These calculated values have been blurred a little, so none is exact

With approximate HSE, we obtain for Ba on Hf's site next to Sr on Hf's site in monoclinic HfO2 [P21/c] a transition level below conduction band (-2/-4) of 4.39 eV.
With approximate HSE, we obtain for the Zr_Si–S_O center in α-quartz silicon dioxide [P3₂21] (remark: S_O–Zr_Si(+3) may not be converged; the host may rearrange around S_O–Zr_Si(+2)) a transition level below conduction band (+3/+2) of 6.86 eV.
With approximate HSE, we obtain for the Sr_Zr–N_O center in m-zirconium dioxide (remark: N_O–Sr_Zr(+5) may not be converged) a transition level below conduction band (+5/+3) of 4.38 eV.
Calculations on the V_O–N_O center in IGZO [P2/m] (an ordered alloy) with approximate HSE yield a transition level below conduction band (+2/+1) of 2.01 eV.
Calculations on the In_Sn–In_Sn center in rutile stannic oxide with approximate HSE yield a transition level below conduction band (-1/-2) of 1.49 eV.
Calculations on N on C's site next to interstitial H in 4H-SiC [P63mc] with approximate HSE yield a transition level below conduction band (+2/0) of 1.69 eV.
With approximate HSE, we obtain for V_In in indium(III) phosphide (remark: v_In(0) can rearrange into a lower defect; the host may rearrange around v_In(0); v_In can rearrange into a lower defect) a transition level below conduction band (0/-1) of 0.43 eV.
With approximate HSE, we obtain for the N_O–Mo_In center in bixbyite indium(III) oxide (remark: the host may rearrange around Mo_In–N_O(+4)) a transition level below conduction band (+4/+2) of 2.01 eV.